Machine-learning estimates, not calculations

ML-HSE06 gives Se on Te's site next to interstitial Fe in ZnTe [F-43m] a pairing energy (positive means attraction) for Se$_\text{Te}$ (q = 0) + Fe$_\text{i}$ (q = +2) -> (Se$_\text{Te}$-Fe$_\text{i}$) (q = +2) of 0.16 eV. ML-HSE06 gives a Zr-on-Hf substitution adjacent to vanadium at an interstitial site in monoclinic HfO$_{2}$ a pairing energy (positive means attraction) for E$_{F}$ at midgap of 0.06 eV. ML-HSE06 predicts that Cd on W's site next to Si on Se's site in 2H-WSe2 [P63/mmc] has a pairing energy (positive means attraction) for Cd$_\text{W}$ (q = 0) + Si$_\text{Se}$ (q = 0) + h⁺ -> (Cd$_\text{W}$-Si$_\text{Se}$) (q = +1) of 1.31 eV. surrogate HSE06 predicts that a Na-on-Ga substitution adjacent to a Ga monovacancy in gallium arsenide GaAs has a pairing energy (positive means attraction) for Na$_\text{Ga}$ (q = 0) + V$_\text{Ga}$ (q = 0) -> (Na$_\text{Ga}$-V$_\text{Ga}$) (q = 0) of 1.34 eV. ML-estimated HSE06 gives Co at an interstitial site adjacent to Fe at an interstitial site in gallium antimonide GaSb a pairing energy (positive means attraction) for neutral pair from neutral constituents of 0.2 eV. estimated HSE06 gives a Ge substitutional adjacent to a Ru substitutional in Si a pairing energy (positive means attraction) for Ge$_\text{Si}$ (q = 0) + Ru$_\text{Si}$ (q = +2) -> (Ge$_\text{Si}$-Ru$_\text{Si}$) (q = +2) of 0 eV. surrogate HSE06 gives Re on Zr's site next to Ta on Hf's site in HfZrO4 [Pc] (an ordered alloy) a pairing energy (positive means attraction) for Re$_\text{Zr}$ (q = -3) + Ta$_\text{Hf}$ (q = -3) -> (Re$_\text{Zr}$-Ta$_\text{Hf}$) (q = -6) of -0.52 eV. ML-HSE06 gives a Mn-on-Si substitution adjacent to H at an interstitial site in 4H-SiC a pairing energy (positive means attraction) for E$_{F}$ at the CBM of 0.18 eV. estimated HSE06 gives a Fe-on-Al substitution adjacent to Cr at an interstitial site in aluminum arsenide AlAs a pairing energy (positive means attraction) for neutral pair from neutral constituents of 1.33 eV. ML-predicted HSE06 gives La on Al's site next to interstitial Be in alpha-Al2O3 [R-3c] a pairing energy (positive means attraction) for neutral pair from neutral constituents of 0.36 eV. ML-predicted HSE06 predicts that a P substitutional adjacent to Co at an interstitial site in diamond (C) has a pairing energy (positive means attraction) for P$_\text{C}$ (q = 0) + Co$_\text{i}$ (q = -1) -> (P$_\text{C}$-Co$_\text{i}$) (q = -1) of 1.82 eV. ML-HSE06 predicts that a P-on-O substitution adjacent to K at an interstitial site in rutile (TiO$_{2}$) has a pairing energy (positive means attraction) for P$_\text{O}$ (q = +7) + K$_\text{i}$ (q = +1) -> (P$_\text{O}$-K$_\text{i}$) (q = +8) of -0.16 eV.